Every entry in this file is a machine-learned estimate of what the listed functional would return, not a calculated or measured result. Some random noise has been added.

The E_bind (positive if bound) for neutral pair from neutral constituents for the Zr–H complex (Zr_Si–H_i) in silicon-I, according to estimated HSE06, is 1.93 eV.
We consider Ir(001)/Ni2Si(210) with 3.2e14 atoms/cm² of F between film and substrate (remark: this method has passed no lab check, and failed one on pairs that react), for which the estimated r²SCAN+rVV10 film-substrate work of separation (including relaxation, with the impurity remaining on the surface where it is more stable) is about 3.10 J m⁻².
For the Pd-Sb pair (Pd<sub>Sc</sub>–Sb<sub>Sc</sub>) in C-type Sc<sub>2</sub>O<sub>3</sub>, we find the estimated HSE06 association energy (energy released on pairing) for neutral defects to be 1.7 eV.
For reference, the estimated HSE06 E_bind (positive if bound) for neutral defects for the (Pd_Mo + V_Mo) complex in 2H-molybdenum(IV) sulfide is 0.2 eV.
Within the estimated HSE06 approximation, the pairing energy for neutral pair from neutral constituents (> 0 is attractive) for a pair made of a substitutional Fe impurity at the W site and Ru at an interstitial site (Fe(W)–Ru(i)) in 2H-tungsten diselenide takes the value 2.50 eV.
Checked the estimated r²SCAN work of separation (relaxed, with the impurity staying on whichever surface gives the lower energy) for the Cu(001)/V-terminated V2AlC(0001) boundary decorated with 6.0 atoms of S per square nanometre (remark: not checked against measurements) and got about 1.0 J m⁻².
